Surrogate-model predictions

{"formula": "monoclinic HfO2", "sg": "P21/c", "case": "nearest-neighbor pair of an Y atom occupying a Hf site and substitutional B on the Hf sublattice", "xc": "surrogate HSE06", "binding energy (Fermi level at mid-gap) [eV]": 0.28}
{"formula": "monoclinic ZrO2", "sg": "P21/c", "case": "As_Zr substitutional defect and Cd at a site normally held by Zr on neighbouring sites", "xc": "ML-HSE06", "remark": "shallow levels aren't counted", "E(-1/-3) − E_VBM [eV]": 3.52}
{"formula": "Ga2O3", "case": "C_int(-2), β-phase", "xc": "surrogate r2SCAN", "migration barrier [eV]": 1.56}
{"formula": "4H-SiC", "case": "nearest-neighbour configuration of La occupying one Si site and S on the C sublattice", "xc": "ML-estimated HSE06", "complex binding energy, La_Si(-1) + S_C(+1) → La_Si–S_C(0) [eV]": 1.03}